Machine-learning estimates for materials that may not exist (not calculations)

C2/m Ca3V2O8(100) on P-3m1 SrMg2N2(0001) by ML-r²SCAN+rVV10 (remark: this method failed a lab check) -> W_sep 0.93 J/m^2
melt-quenched amorphous Si0.63Ga0.37O1.298N0.345 by ML-r2SCAN (remark: a learned potential made the glass) -> static relative permittivity 7.00